Surrogate-model predictions for materials that may not exist (not simulated directly).

ML-r2SCAN run on Cd3HfNi2 [Fd-3m] finished: predicted band gap = 0.0 eV
ML-r2SCAN run on GaNi2O2Ti [P4/nmm], (0 0 1) facet finished: work function = 4.7 eV
ML-r2SCAN run on B5C3P [P63/mmc], neutral phosphorus vacancy defect (VP), P-rich finished: formation energy = 5.0 eV
ML-r2SCAN run on C4Fe5La2 [Fmmm], (1 1 0) facet finished: adsorption energy of CO by r2SCAN = -2.7 eV
ML-r2SCAN+rVV10 run on AlInNa2Si3Sn5 [Fddd] finished: shear modulus = 21 GPa
ML-r2SCAN run on fcc gold, isolated Ba impurity finished: heat of solution from its element = -0.3 eV
ML-r2SCAN run on Sb in hcp Co at 700 K finished: free energy of segregation to grain boundaries = -0.6 eV
ML-r2SCAN run on Zr8Ga2Sb4Te13O12 [P4mm] finished: predicted band gap = 0.1 eV
ML-HSE06 run on FNb2O7W [Cmmm] finished: predicted band gap = 0.0 eV
ML-HSE06 run on La2LuP6Sc2Sm [P-3m1] (remark: 4f levels left out) finished: predicted band gap = 0.0 eV
ML-HSE06 run on silicon(IV) sulfide [P21/c], fluorine substitutional on sulfur (FS) (remark: further charges may be stable) finished: transition level above valence band (0/-1) = 2.7 eV
ML-r2SCAN+D3 run on amorphous Si18S16Se66 (remark: a learned potential made the glass) finished: formation energy = -0.2 eV/atom
ML-HSE06 run on As16MnZn3 [I-4m2], manganese-on-arsenic antisite (MnAs) (remark: further charges may be stable) finished: transition level above valence band (+1/0) = 0.0 eV
ML-r2SCAN run on PbNi15Hf8O32 [P1] finished: electronic permittivity by r2SCAN = 5.1
ML-r2SCAN run on As4Au3Li9Se16 [Immm], temperature: 300 finished: mean lattice thermal conductivity with one isotope of each element at 300 K by the Boltzmann equation in r2SCAN = 0.5 W/(m K)
ML-r2SCAN+U run on CrF6Ir [R-3] finished: bulk modulus = 55 GPa
ML-HSE06 run on cobalt monoxide [C2/c], (1 1 1) facet, from the bulk band edges finished: ionization energy = 5.4 eV
ML-r2SCAN run on Zn3Ti gate on SiO2 (remark: a learned potential made the glass) finished: unrelaxed work of separation = 0.4 J/m²
ML-r2SCAN+rVV10 run on Mn2C [Pnnm] finished: predicted band gap = 0.0 eV
ML-r2SCAN run on GeLa2N4Zn [Pmn21] finished: bulk modulus = 123 GPa
ML-RPBE run on CCa3In [Pm-3m], (2 1 1) facet finished: adsorption energy of H by RPBE = -0.7 eV
ML-r2SCAN run on Mg5Bi [Cmmm], (010) surface finished: work function = 3.6 eV
ML-r2SCAN run on barium gallate [P63], neutral barium vacancy defect (VBa), Ba-rich finished: formation energy = 10.4 eV
ML-r2SCAN run on AgOSY [P4/nmm] finished: static dielectric constant = 26
ML-r2SCAN+rVV10 run on Ni(001) on La2O3(0001) (A-type sesquioxide structure) (remark: this method failed a lab check) finished: work of separation = 1.5 J/m²
ML-r2SCAN run on Pd2Y5Zn [I4/mcm], (0 0 1) facet finished: surface energy = 1.0 J/m2
ML-r2SCAN+rVV10 run on O48ReRu11 [P1] finished: mean electron effective mass = 21 m_e
ML-HSE06 run on Ca8Ge7Mn8O32Ti [Cm] finished: formation energy = -2.3 eV/atom
ML-r2SCAN and r2SCAN+rVV10 run on W3MoSe8 [P-6m2] finished: static dielectric constant = 12
ML-r2SCAN run on AgGa3Y2Zn4 [P-4m2], neutral zinc vacancy defect (VZn), Zn-rich finished: formation energy = 0.9 eV
ML-r2SCAN run on InLaO3 [Cmcm], (1 3 2) facet finished: ionization energy = 5.4 eV
an ML model of a dielectric-dependent hybrid + SOC run on KTaO3/NaSbO3 (substrate: SrSnO3(001)) (remark: this method failed a lab check) finished: electron barrier from the first layer into the second = -1.3 eV